| Formula | Space group | Theory | Result |
|---|---|---|---|
| Ba$_{3}$HfZr$_{2}$Cu$_{6}$O$_{12}$ | P6$_{3}$ | ML-r2SCAN meta-GGA | electronic part of the relative permittivity (ε$_{el}$) 4.8 |
| BaZn$_{2}$CdO$_{4}$ | I$\bar{4}$2m | ML-r2SCAN meta-GGA | r2SCAN-calculated ε$_{inf}$ 4.6 |